# Output of a DFT surrogate for known or invented materials (not first-principles results)

| compound | space group | case | functional | ionization potential [eV] |
|---|---|---|---|---|
| Cs2Sr4(O2)5 | P21/c | (100) surface | ML-r2SCAN meta-GGA | 3.10 |
| AgHg2AlTe4 | P-42m | (001) surface | ML-r2SCAN+rVV10 | 5.23 |
| YVO4 | Pnma | (210) surface | ML-r2SCAN+rVV10 | 7.55 |
| CaAlO2(OH) | No. 14 | (1 1 -1) face | ML-r2SCAN meta-GGA | 5.70 |
| NaBa3NbO6 | R-3c | (11-20) surface | ML-r2SCAN meta-GGA | 3.39 |
| Sr4Bi2Te | No. 122 | (1 0 2) face | ML-r2SCAN+rVV10 | 3.66 |
| Li2BiTaO6 | No. 7 | (0 1 0) face | ML-r2SCAN+rVV10 | 6.89 |
| Cs4Ag2PbGaTe8 | No. 2 | (0 0 1) face | ML-r2SCAN+rVV10 | 3.89 |
| MgAl2SnP4 | No. 2 | (1 1 0) face | ML-r2SCAN+rVV10 | 5.71 |
| Rb2HgPbSe4 | No. 121 | (1 0 0) face | ML-r2SCAN meta-GGA | 5.74 |
| CsVP2 | No. 64 | (2 0 1) face | ML-r2SCAN meta-GGA | 3.48 |
| CsCuAl2Te4 | Ama2 | (100) surface | ML-r2SCAN+rVV10 | 3.81 |
| Be3Cd2Si2Te4S5 | Pnma | (100) surface | ML-r2SCAN+rVV10 | 5.75 |
| MgBeS2 | No. 92 | (1 1 1) face | ML-r2SCAN meta-GGA | 6.45 |
| Lu2Se3 | No. 166 | (10-11) face | ML-r2SCAN meta-GGA | 6.02 |
| BiScV2O8 | No. 164 | (10-12) face | ML-r2SCAN+rVV10 | 7.37 |
| ordered Sn0.5Si0.5O2 | No. 152 | (01-12) face | ML-r2SCAN meta-GGA | 7.78 |
| BiFe2SbO8 | No. 3 | (0 0 1) face | ML-r2SCAN+U | 7.08 |
| CdPtS3 | R-3 | (0001) surface | ML-r2SCAN meta-GGA | 5.99 |
| Cu2YAlTe4 | I-42m | (102) surface | ML-r2SCAN+rVV10 | 5.07 |
| Ba3InGa2O8 | No. 12 | (0 1 0) face | ML-r2SCAN meta-GGA | 4.82 |
| In4GeSe4 | Pa-3 | (100) surface | ML-r2SCAN meta-GGA | 5.57 |
| Si2Po3 | P-3 | (0001) surface | ML-r2SCAN meta-GGA | 4.93 |
| NaTl2Cd2HgCl9 | No. 63 | (1 0 1) face | ML-r2SCAN meta-GGA | 6.92 |